Estimates, from a fitted model

For each compound: ML-estimated volume per atom [Å³]; ML-estimated Debye temperature Θ_D [K]; ML-estimated highest phonon frequency [cm-1]; ML-estimated formation enthalpy [eV/atom]
PbBiCu4CoS6: 19.44 231 353 -0.37
Ce2OF4 [R-3m, No. 166]: 14.81 346 507 -4.25
CoBaGe2O6: 13.87 376 873 -2.16
NdBaF5: 15.38 306 428 -4.29
K3Fe4GdO12: 12.23 480 663 -1.86
VH5Se2FO7: 10.55 358 2380 -1.23
CsHf2NaF11 [P-1, No. 2]: 15.89 227 653 -3.77
ZnBa3K3B3S10: 25.4 227 883 -1.47
AgHo3GeSe7: 23.4 222 264 -1.42
NiTmP [F-43m, No. 216]: 16.26 355 286 -1.25
HgCoTeI: 28.1 122 260 -0.22
TaYF8: 13.72 321 733 -3.75
TiZn0.9Mn0.1SnS4: 21.0 282 380 -1.00
SnNi2SrSe4: 22.5 230 240 -0.79
Ga5Gd3: 21.9 277 241 -0.70
K4Sr2N5O10: 17.01 253 1363 -1.25
HfCl4O12 [P-1]: 14.88 243 1132 -0.55
BaB7: 10.71 816 1131 -0.45
Cr2LiS4 [Pnma, No. 62]: 17.29 363 402 -1.03
TiP2C13O10: 16.43 292 2229 -0.73
Ga0.92Ge0.08: 18.60 242 207 -0.04
BiTlNa2S3: 25.1 185 303 -0.77
Pd21Ga2Ca7: 17.31 263 249 -0.66
La5Se3: 29.7 197 163 -1.61